According to ML-r²SCAN, the (010) surface of Zr2HgIn3 (Cmmm) has a surface energy of 1.09 J/m².
At the ML-r²SCAN level, a (10-10)-oriented surface of Sc3OCl (#148) shows a surface energy of 0.86 J/m².
According to ML-r²SCAN, a (010)-oriented surface of CsRb2YF6 (#12) has a surface energy of 0.24 J/m².
According to ML-r²SCAN, a (11-23)-oriented surface of Tl3BiS3 (#160) has a surface energy of 0.19 J/m².
At the ML-r2SCAN+rVV10 level, a (213)-oriented surface of Ga5Bi3O (#140) shows a surface energy of 0.47 J/m².
At the ML-r2SCAN+rVV10 level, a (01-15)-oriented surface of Mg2Re2Te5 (#148) shows a surface energy of 0.39 J/m².
At the ML-r²SCAN level, a (0001)-oriented surface of LaInGe3Se5 (#160) shows a surface energy of 0.10 J/m².
At the ML-r²SCAN level, the (10-1) surface of Ir2VO7 (P2/c) shows a surface energy of 1.09 J/m².